# Properties predicted by machine learning for real and hypothetical materials (not calculations)

| formula | space group | case | method | remark | result |
|---|---|---|---|---|---|
| RhCsO2 | #166 | - | ML-r²SCAN | - | static relative permittivity 11.8 |
| BaAg2SiTe4 | #82 | neutral Si vacancy defect, Si-rich | ML-r²SCAN+rVV10 | - | E_f 1.77 eV |
| In0.1875Al0.0625Ga0.75As/Si0.5Ge0.4375Sn0.0625 on Ge(110) | - | - | ML-HSE06 + SOC | this method failed a lab check | E_v(In0.1875Al0.0625Ga0.75As) - E_v(Si0.5Ge0.4375Sn0.0625) -0.21 eV |
| (1 0 1) PdCsAs surface | #71 | - | ML-r²SCAN | - | work function φ 2.49 eV |